Rough figures, taken from calculations and perturbed at random

- zircon-type HfSiO4, migration of the Au interstitial, 1- charge state: approximate r2SCAN E_m along [0 0 1] 0.69 eV
- diamond-cubic Ge, diffusion of the Sn_Ge-Va_Ge complex, 1- charge state, unpaired electrons: 1: approximate HSE06 (remark: At the lowest form or the saddle a carrier is only weakly bound, and spreads over much of the supercell; The program warned of excitonic_instability at the lowest form or on the highest hop, so an electronic state may not be the lowest) barrier to long-range migration in three dimensions 0.79 eV
- 3C-SiC, diffusion of the N_C-Va_C complex, 1+ charge state: approximate r2SCAN barrier to long-range migration in three dimensions 3.88 eV
- rock-salt MgO, migration of the Ti interstitial, 4+ charge state: approximate r2SCAN (remark: In r2SCAN another form that isn't compact lies up to 0.3 eV below the one that the barrier counts from) barrier to long-range migration in three dimensions 2.23 eV
- monoclinic HfO2, diffusion of the Si_Hf-Va_Hf complex, 4- charge state: approximate r2SCAN E_m along [1 -1 -1] 4.85 eV
- rutile TiO2, migration of the Ge interstitial, 4+ charge state: approximate HSE06 (remark: The test that the top is a first-order saddle didn't settle) E_m along [0 0 1] 0.16 eV
- tetragonal SnO, migration of the Zn interstitial, 2+ charge state: approximate HSE06 migration barrier within the (0 0 1) plane 0.82 eV
- zinc-blende GaAs, migration of the Li interstitial, 1+ charge state: approximate HSE06 barrier to long-range migration in three dimensions 0.92 eV
- Al2O3 (space group C2/m), Cu migration by the interstitial mechanism, θ-phase, charge +1: approximate r2SCAN E_m along [0 1 0] 0.14 eV
- rhombohedral LiTaO3, migration of the Zn interstitial, 2+ charge state: approximate r2SCAN migration barrier within the (0 0 1) plane 1.64 eV
- fluorite-type CaF2, diffusion of the Na_Ca-Va_Ca complex, 3- charge state: approximate r2SCAN (remark: The guest and the vacancy have formal charges of one sign, so they may repel, and be kept together only by the definition) barrier to long-range migration in three dimensions 1.98 eV
- zinc-blende BAs, diffusion of the Ca_B-Va_B complex, 4- charge state: approximate r2SCAN (remark: The guest and the vacancy have formal charges of one sign, so they may repel, and be kept together only by the definition; The r2SCAN search in 216 sites also met a path whose top is at only about 3.2 eV) barrier to long-range migration in three dimensions 4.01 eV
- α-quartz SiO2, migration of the Cu interstitial, 1+ charge state: approximate r2SCAN E_m along [0 0 1] 0.1 eV
- hcp Ti, diffusion of the Ga_Ti-Va_Ti complex: approximate r2SCAN migration barrier within the (0 0 1) plane 1.06 eV